At the ML-r²SCAN+rVV10, against HSE06's band edges level, substitutional S on the Cl site (S_Cl) in (NH4)3CsSn4Cl12 [P1] shows an energy separation between the deepest defect level and the nearest band edge of 1.00 eV.
According to ML-r²SCAN, against HSE06's band edges, N on O's site in Ti2Sn3O10 [Cmm2] has an energy separation between the deepest defect level and the nearest band edge of 1.45 eV.
At the ML-r²SCAN+rVV10, against HSE06's band edges level, C in an interstitial position (C_i) in BaCa2S3 [P2_1/m] shows an energy separation between the deepest defect level and the nearest band edge of 1.25 eV.
According to ML-r²SCAN, against HSE06's band edges, Mg in an interstitial position (Mg_i) in dysprosium aluminum garnet (Dy3Al5O12) (remark: 4f levels left out) has an energy separation between the deepest defect level and the nearest band edge of 1.15 eV.
According to ML-r²SCAN+rVV10, against HSE06's band edges, interstitial H in HfMo2O8 [P-31c] has an energy separation between the deepest defect level and the nearest band edge of 0.97 eV.
According to ML-r²SCAN+rVV10, against HSE06's band edges, Li on Mg's site in MgHgO2 [R-3m] has an energy separation between the deepest defect level and the nearest band edge of 0.66 eV.
At the ML-r²SCAN+rVV10, against HSE06's band edges level, Fe on Cd's site in Ag2CdSnSeS3 [Cm] shows an energy separation between the deepest defect level and the nearest band edge of 0.339 eV.
According to ML-r²SCAN+rVV10, against HSE06's band edges, interstitial F in Cu2MgSnTe4 [I-42m] has an energy separation between the deepest defect level and the nearest band edge of 0.223 eV.